CuNb2O6 (copper niobate) (P-3, no. 147) by ML-r²SCAN+rVV10 => electron band mass 8.5 m_0
H4PbWS6 (Pna2_1, no. 33) by ML-r²SCAN+rVV10 => electron band mass 2.09 m_0